Estimates from a network trained on simulations for known or invented materials (not first-principles results)

At the ML-r2SCAN with hybrid band edges level, a-Nb$_{0.9}$Si$_{0.1}$O$_{2.45}$ on top of ML MoTe$_{2}$ (remark: a learned potential made the glass; this method failed a lab check) shows a conduction band offset E$_{c}$(Nb$_{0.9}$Si$_{0.1}$O$_{2.45}$) − E$_{c}$(MoTe$_{2}$) of -0.26 eV.

At the ML-r2SCAN with hybrid band edges level, amorphous Al0.7Zr0.3O1N0.43 on 4H-SiC (remark: a learned potential made the glass; this method failed a lab check) shows a conduction band offset E$_{c}$(Al$_{0.7}$Zr$_{0.3}$O$_{1}$N$_{0.43}$) − E$_{c}$(4H-SiC) of 0.40 eV.

According to ML-r2SCAN with hybrid band edges, a-Ti$_{0.7}$La$_{0.3}$O$_{1.13}$N$_{0.48}$ on top of ML MoS$_{2}$ (remark: a learned potential made the glass; this method failed a lab check) has a conduction band offset E$_{c}$(Ti$_{0.7}$La$_{0.3}$O$_{1.13}$N$_{0.48}$) − E$_{c}$(MoS$_{2}$) of 1.55 eV.

According to ML-r2SCAN with hybrid band edges, a-N$_{0.7}$Ga$_{0.3}$O$_{1.5}$ on top of ML MoS$_{2}$ (remark: a learned potential made the glass; this method failed a lab check) has a conduction band offset E$_{c}$(N$_{0.7}$Ga$_{0.3}$O$_{1.5}$) − E$_{c}$(MoS$_{2}$) of 1.51 eV.